Rough figures, taken from calculations and perturbed at random.

In the case of Mg in place of Al or Ga at the interface of Al0.25Ga0.75N on GaN(0001) (2.85×10¹⁴ per cm²), the segregation energy from bulk Al$_{0.25}$Ga$_{0.75}$N from approximate r2SCAN meta-GGA is about -0.1 eV.
As for Zn in place of Ge or Si at the interface of Si0.5Ge0.5 on Si(001) (1.69×10¹⁴ per cm²) (remark: the alloy is an ordered stand-in), the E$_{seg}$ (from bulk Si) with approximate HSE06 hybrid DFT comes out at about -0.5 eV.
Here the E$_{seg}$ (from bulk Ge) for Se_Ge or Se_Si at the Ge/Si(111) interface (1.95×10¹⁴ per cm²) is given by approximate HSE06 hybrid DFT as about -0.1 eV.
The approximate r2SCAN meta-GGA data give the segregation energy from bulk GaAs for Cu as an interstitial at the interface of Al0.5Ga0.5As on GaAs(001) (1.56×10¹⁴ per cm²) as about -0.18 eV.
Q: What is the approximate HSE06 hybrid DFT E$_{seg}$ (from bulk Si) for O as an interstitial at the interface of Si0.5Ge0.5 on Si(110) (1.19×10¹⁴ per cm²) (remark: the alloy is an ordered stand-in)? A: -0.2 eV.
Applied to Pb substituting for Ge or Si at the Si/Si$_{0.75}$Ge$_{0.25}$(001) interface (0.83×10¹⁴ per cm²) (remark: the alloy is an ordered stand-in), approximate r2SCAN meta-GGA gives the segregation energy from bulk Si$_{0.75}$Ge$_{0.25}$ as about -0.09 eV.
